Task: estimate the ML-HSE06 + spin-orbit coupling result for the In0.5625Al0.125Ga0.3125As/In0.4375Al0.0625Ga0.5As heterojunction on Ge(110) (remark: this method failed a lab check).
Answer: CBO (In0.4375Al0.0625Ga0.5As relative to In0.5625Al0.125Ga0.3125As) 0.03 eV

Q: What does ML-r²SCAN+rVV10, quasi-harmonic to first order give for BaAg6Te4 [Cm, monoclinic]?
A: The mean linear thermal expansion coefficient at room temperature from r2SCAN is 17.2 ppm/K.

Q: What does ML-r²SCAN, quasi-harmonic to first order give for Rh3In [P63/mmc, hexagonal]?
A: The mean linear thermal expansion coefficient at room temperature from r2SCAN is 10.7 ppm/K.

Q: What does an ML model of a dielectric-dependent hybrid + spin-orbit coupling give for the SrGeO3/K0.5Na0.5Ta0.25Nb0.75O3 heterojunction on LSAT(001) (remark: this method failed a lab check)?
A: The VBO (SrGeO3 relative to K0.5Na0.5Ta0.25Nb0.75O3) is 0.21 eV.

Q: What does ML-r²SCAN with HSE06 band edges give for CoSn2 on an O-terminated diamond(100) substrate (remark: this method failed a lab check)?
A: The electron injection barrier is 3.24 eV.

Q: What does ML-r2SCAN give for a (110) slab of Ti2HfB2 [P4/mbm, tetragonal]?
A: The work function Φ is 3.37 eV.

Q: What does ML-r²SCAN with HSE06 band edges give for Fe3Si on Si(111), with segregated O (remark: this method failed a lab check)?
A: The electron injection barrier is 0.45 eV.

Q: What does ML-r²SCAN+rVV10 give for a (100) slab of Y2PS [P4/mmm, tetragonal]?
A: The surface energy σ is 1.08 J/m2.

Q: What does ML-r²SCAN+rVV10 give for HgSnSe [Cmme, orthorhombic]?
A: The predicted energy gap is 0.00 eV.

Q: What does ML-r2SCAN give for RbHf4N5 [P-6m2]?
A: The ρ(300 K) is 34.9 uOhm cm.

Q: What does ML-r²SCAN+rVV10 with HSE06 band edges give for the P4/mmm MnIr(110)/I4/mmm Ba2HfS4(001) contact (remark: this method failed a lab check)?
A: The electron injection barrier is -0.73 eV.

Task: estimate the ML-r²SCAN+U result for ordered Mg0.75Cd0.25AsF4 [Cmm2, orthorhombic].
Answer: elastic shear modulus 19.3 GPa